Surrogate-model predictions for known or invented materials:

Task: estimate the ML-r²SCAN+rVV10 result for amorphous Si55Ta45 oxide (remark: a learned potential made the glass).
Answer: formation energy -3.0 eV/atom

Task: estimate the ML-r²SCAN+rVV10 result for glassy Si$_{0.61}$Te$_{0.39}$O$_2$ (remark: a learned potential made the glass).
Answer: formation energy -2.2 eV/atom